# Surrogate-model predictions for possibly hypothetical materials (not calculations)

## trigonal U2O3 (P-3m1)
ML-r²SCAN results
largest principal plasma frequency: 1.50 eV

## SrLa2MnN4 (Cmcm)
ML-r²SCAN results
largest principal plasma frequency: 2.62 eV

## triclinic Pd4Au5Sc (P-1)
ML-r²SCAN results
largest principal plasma frequency: 5.37 eV

## tetragonal CaSc4Ag5 (P4/mmm)
ML-r²SCAN results
largest principal plasma frequency: 4.94 eV

## trigonal Zn3InNi4Pd2O6 (P3m1)
ML-r²SCAN results
largest principal plasma frequency: 3.51 eV

## CeZr3Sc3P2S3 (P-6m2)
ML-r²SCAN results
largest principal plasma frequency: 2.52 eV

## CaGaSn3 (I-4m2)
ML-r²SCAN results
largest principal plasma frequency: 6.58 eV

## hexagonal TaRhGa (P-62m)
ML-r2SCAN+rVV10 results
largest principal plasma frequency: 4.44 eV